A fitted model's guesses for materials that may not exist (not calculations):

the (001) Ba6Cu6PdPt2O18 surface (space group P21) (from the bulk band edges) was studied in ML-HSE, where its ionization potential equals 4.95 eV.

Within an ML model of the study of a defect (r2SCAN+rVV10, against HSE06's band edges), Sb vacancy in Na2MgSbBr (space group P-3m1) (remark: further charges may be stable) is found to have a ΔEf of the defect at midgap under optimal growth conditions for its formation of 1.22 eV.